Estimates for ideal, clean interfaces

## hexagonal Ta2GaC(0001) on top of cubic tantalum nitride (100)
ML-r2SCAN+rVV10 results
ideal work of separation: 3.96 J m⁻²

## orthorhombic silver thiophosphate (100) on top of cubic hafnium oxide (111)
ML-r2SCAN+rVV10 results
ideal work of separation: 0.56 J m⁻²